Estimated by a model fitted to DFT

quartz (SiO2) (P3221), Se replacing an O atom next to an extra, interstitial F atom; estimated HSE06 (remark: shallow levels aren't counted); E(+2/+1) − E_VBM 0.36 eV